{"formula": "BeP₂Zn", "sg": "Pca2₁", "xc": "ML-r2SCAN+rVV10", "estimated energy gap [eV]": 0.78}
{"formula": "Cs2AcF5", "sg": "Pnma", "xc": "ML-r2SCAN0", "remark": "without LO-TO splitting", "top zone-centre optical mode [cm^-1]": 402}
{"formula": "orthorhombic TiGe₂(010) on an orthorhombic Pd₃Te₂(110) substrate", "xc": "ML-r2SCAN+rVV10", "remark": "this method failed a lab check", "work of separation [J/m^2]": 2.14}
{"formula": "monolayer SnO on VN(100)", "xc": "ML-r2SCAN+rVV10 with HSE06 band edges", "remark": "this method failed a lab check", "barrier height ΦBn [eV]": 1.45}
{"formula": "Rb2AgNbSe4", "sg": "Fddd", "case": "(011) surface, from the bulk band edges", "xc": "ML-r2SCAN+rVV10", "ionisation energy [eV]": 4.38}
{"formula": "CuPd(110)–TaN-terminated TaN(101̄1) (tungsten carbide structure) interface", "xc": "ML-r2SCAN+rVV10", "remark": "this method failed a lab check", "work of separation [J/m^2]": 3.28}
{"formula": "BAsO4", "sg": "P3121", "case": "As and B on each other's sites, charge: 0", "xc": "ML-DFT-r2SCAN", "swap energy ΔE_swap for two nearby atoms [eV]": 3.57}
{"formula": "YbRe2", "sg": "P63/mmc", "xc": "ML-DFT-r2SCAN", "modulus of rigidity [GPa]": 57}
{"formula": "(0001) AgPt surface", "sg": "P6₃/mmc", "xc": "ML-DFT-r2SCAN", "surface energy σ [J/m^2]": 1.27}
{"formula": "(21̄1̄2) Ba₅La₃O₂₀PSi₆ surface", "sg": "P3̄1m", "case": "from the bulk band edges", "xc": "ML-DFT-HSE06", "ionisation energy [eV]": 4.55}
{"formula": "(101̄1) CoCrSn₂Zr₂ surface", "sg": "P3m1", "xc": "ML-DFT-r2SCAN", "surface energy σ [J/m^2]": 1.64}
{"formula": "Fe(110)–Si-terminated Mo₃Si(110) (A15 structure) interface", "xc": "ML-r2SCAN+rVV10", "remark": "this method failed a lab check", "work of separation [J/m^2]": 4.09}
{"formula": "Al₂₂Mo₅", "sg": "Fdd2", "case": "Mo–Al antisite pair, charge: 0", "xc": "ML-DFT-r2SCAN", "swap energy ΔE_swap for two nearby atoms [eV]": 2.05}
{"formula": "Nb2V4CrGe3", "sg": "R-3m", "xc": "ML-DFT-r2SCAN", "E_f [eV per atom]": -0.36}
{"formula": "V4Cr3Bi2Mo3O18", "sg": "Imm2", "xc": "ML-DFT-r2SCAN", "K0 [GPa]": 177}
{"formula": "AlGe2PtRh4", "sg": "P2/m", "xc": "ML-DFT-r2SCAN", "estimated energy gap [eV]": 0.00}
{"formula": "(1 1 1) O₆Sr₂TaY surface", "sg": "Fm3̄m", "case": "from the bulk band edges", "xc": "ML-DFT-HSE06", "ionisation energy [eV]": 3.80}
{"formula": "amorphous Ge–Mg–Y–O–N (28.6 at.% Ge, 9 at.% Mg, 1.6 at.% Y, 45 at.% O and 15.8 at.% N)", "xc": "ML-DFT-HSE06", "remark": "a learned potential made the glass", "estimated Eg including tail states [eV]": 3.66}
{"formula": "(1 1 0) Cu₉N₂P₃W₆ surface", "sg": "I4̄", "xc": "ML-DFT-r2SCAN", "workfunction [eV]": 4.61}
{"formula": "amorphous Si–Ta–Y–O (22.2 at.% Si, 8.4 at.% Ta, 1.6 at.% Y and 67.8 at.% O)", "xc": "ML-DFT-r2SCAN", "remark": "a learned potential made the glass", "estimated Eg including tail states [eV]": 4.08}
{"formula": "amorphous Sb66La34 oxide", "xc": "ML-DFT-r2SCAN", "remark": "a learned potential made the glass", "estimated Eg including tail states [eV]": 2.97}
{"formula": "amorphous W45N29B20H6 at 2.252 g/cm³", "xc": "ML-r2SCAN+rVV10", "remark": "a learned potential made the glass", "Young modulus [GPa]": 253}
{"formula": "AlGeO₅V", "sg": "Pnma", "case": "Cl substitutional on O (Cl(O))", "xc": "ML-DFT-HSE06", "remark": "further charges may be stable", "ε(+/0) − Ev [eV]": 2.20}
{"formula": "(0001) K₂O₁₂TiW₃ surface", "sg": "R3̄m", "xc": "an ML model of the study of adsorption in HSE06 (starting from r2SCAN's structures)", "NH₃ adsorption energy (HSE06) [eV]": -1.15}